Approximate values from a learned model for real and hypothetical materials.

With ML-r2SCAN, we obtain for Ga2Gd4O9 (C2/m) an optical dielectric constant calculated with r2SCAN of 3.9.